According to ML-r2SCAN, Sm3O4At [Pm] has a me* of 0.66 m_e.
According to ML-r2SCAN, Ba8NpBiSeO11 [C2/m] has a me* of 10.7 m_e.
According to ML-r2SCAN+rVV10, Li2Tl2Ag2Cl5F5 [P21/c] has a me* of 0.54 m_e.
At the ML-r2SCAN level, Sr2LaInO6 [P6_1] shows a me* of 0.93 m_e.
At the ML-r2SCAN level, KTaSc2O6 [Pmn2_1] shows a me* of 1.78 m_e.
According to ML-r2SCAN, HfU3V2O15 [P4/ncc] has a me* of 15.9 m_e.
According to ML-r2SCAN+rVV10, Bi3SeCl7 [P3m1] has a me* of 0.58 m_e.
At the ML-r2SCAN level, SrAg2O2 [I4_1/amd] shows a me* of 0.59 m_e.
At the ML-r2SCAN level, Mg4B6O12Se [I-43m] shows a me* of 0.49 m_e.
According to ML-r2SCAN+rVV10, C10H10FN2O2Cd [C2/c] has a me* of 7.0 m_e.
According to ML-r2SCAN+U, La4Zn2CrCuO12 [Cmc21] has a me* of 8.7 m_e.
According to ML-r2SCAN+U, Ac2W2O7 [I4_1/a] has a me* of 2.18 m_e.
At the ML-r2SCAN+rVV10 level, KGa2TaCl8 [P-1] shows a me* of 5.5 m_e.
According to ML-r2SCAN, Sc3TaCo4Si4 [F-43m] has a me* of 2.17 m_e.
According to ML-r2SCAN+U, Rb2Cr2O(PO4)2 [Pnma] has a me* of 6.3 m_e.
According to ML-r2SCAN, FrCsScAgF6 [P2_1/c] has a me* of 0.59 m_e.
At the ML-r2SCAN+rVV10 level, Li2Ga2USe4 [C2/m] shows a me* of 3.6 m_e.
At the ML-r2SCAN+U level, LiGa(AsO4)(OH) [P-1] shows a me* of 0.43 m_e.
According to ML-r2SCAN+rVV10, C4H4F6Rb2N2 [P2_1/c] has a me* of 7.6 m_e.
At the ML-r2SCAN+rVV10 level, RbAsSe3 [P3_121] shows a me* of 0.52 m_e.
According to ML-r2SCAN+rVV10, C20H32O2Si4 [P-1] has a me* of 4.7 m_e.
At the ML-r2SCAN+rVV10 level, Rb3TaO4 [I-42m] shows a me* of 0.54 m_e.
According to ML-r2SCAN, ScGdS2Cl2 [P4mm] has a me* of 1.05 m_e.
According to ML-r2SCAN+rVV10, Li4Ac2NpS9 [P2_1] has a me* of 13.8 m_e.